Throughout this document, values are a machine-learned model's estimates of what the named functional would produce, not calculations or measurements. Some random noise has been added.

This section concerns a vacancy decorated with one Te and one Ge on adjacent substitutional sites in diamond cubic Si (Fd-3m), whose full dissociation energy (cost of separating the cluster into a vacancy and individual dopants, all neutral) in estimated HSE is 3.4 eV.
Estimated r²SCAN | the interface between Au(001) and IrO2(110) containing S at 0.78 monolayer coverage (remark: not checked against measurements) | relaxed work of adhesion | 0.53 J/m²
If you need the binding energy E_b (neutral defects, energy released on pairing) for the tantalum-cobalt pair (Ta_i–Co_W) in 2H-S2W, estimated HSE gives about 4.9 eV.
Density functional theory with estimated HSE puts the binding energy (positive if they attract) (between neutral defects) for Se on O's site next to interstitial Au in cubic Sc2O3 (Ia-3) at 0.92 eV.
Next is the TiAl(101)/tetragonal zirconia-type HfO2(101) boundary decorated with Ti impurities at 3.3e14 cm⁻² (remark: this method failed a lab check: a work of adhesion's change between two substrates), where estimated r2SCAN+rVV10 puts the interfacial work of separation (both surfaces relaxed, impurity retained by the one that binds it more strongly) at about 1.60 J/m².
Evaluating the interfacial work of separation for TiO2-terminated SrTiO3(001) covered first with N at a dose of 6.6e14 cm^-2 and then with In(101) (remark: this method failed a lab check: a work of adhesion's change between two substrates) with estimated r2SCAN+rVV10 gives 1.0 J/m².
Applied to a layer of Ag(111) on a substrate of Ti-terminated Ti2SC(0001) with 8.1e14 atoms/cm² of Mg sandwiched between them (remark: not checked against measurements), estimated r²SCAN gives the relaxed separation work as about 1.9 J/m².
Evaluating the bulk-to-interface segregation energy for an interstitial Ta atom sitting between the WSi2 film and the SiGe(001) surface (remark: an idealized interface) with estimated r²SCAN gives -2.7 eV.
For a system consisting of a layer of TiN(001) on a substrate of ThO2(110) with 0.41 ML of C sandwiched between them (remark: this method failed a lab check: a work of adhesion's change between two substrates), the estimated r2SCAN+rVV10 relaxed work of adhesion is 1.4 J/m².
Method: estimated HSE; property: binding energy (positive if they attract) (between neutral defects); structure: a defect pair of interstitial Pt and interstitial Mn in Ge; value: about 1.36 eV.
The estimated HSE value of the pair binding strength (energy by which the neutral pair lies below its separate neutral constituents) for a complex of a single O adatom and the Br_S substitutional defect at nearest-neighbour separation in 1L WS2 is 1.28 eV.
For a system consisting of a pair made of indium-site bismuth and indium-site phosphorus in CuAu-type InGaAs2 (chemically ordered alloy), the estimated HSE complex binding energy for neutral defects (positive means attraction) is 0.23 eV.
The value we adopt for the estimated r2SCAN+rVV10 film-substrate work of separation (including relaxation, with the impurity remaining on the surface where it is more stable) of the Ir(111)/baddeleyite-type HfO2(111) boundary decorated with Cr at an areal density of 4.1 nm^-2 (remark: this method failed a lab check: a work of adhesion's change between two substrates) is 1.7 J/m².
The estimated HSE functional places the E_b (neutral defects, positive = bound) for hydrogen substituting for oxygen complexed with nitrogen substituting for oxygen (H_O–N_O) in monoclinic HfO2 (P21/c) at 0.8 eV.
This section concerns the nearest-neighbour pair of Sb substituting for Mo and a single Te atom replacing S in 1L MoS2, whose binding energy (cost of moving the two defects far apart, all species neutral) in estimated HSE is 0.1 eV.
